Properties predicted by machine learning:

We ran ML-r2SCAN+rVV10 with HSE06 band edges on a H interstitial (H_i) in orthorhombic Sb2Se3 [Pnma, orthorhombic] (Δμ at the growth limit of lowest defect ΔH_f) (remark: further charges may be stable) and found that its formation energy (E_F = E_g/2) is 1.07 eV.

When an O interstitial (O_i) in monoclinic ordered Ta0.75Nb0.25RhO4 [P2/c, monoclinic] (Δμ at the growth limit of lowest defect ΔH_f) is calculated with ML-r2SCAN with HSE06 band edges (remark: further charges may be stable), the formation energy (E_F = E_g/2) is 2.82 eV.

When Si on Al's site in InAlO3 [P63/mmc] (in the growth that favours it most) is calculated with ML-r2SCAN with HSE06 band edges (remark: further charges may be stable), the formation energy (E_F = E_g/2) is 0.01 eV.

When a Br substitutional on O (Br_O) in orthorhombic AsO2 [Pnma, orthorhombic] (Δμ at the growth limit of lowest defect ΔH_f) is calculated with ML-r2SCAN+rVV10 with HSE06 band edges (remark: further charges may be stable), the formation energy (E_F = E_g/2) is 2.15 eV.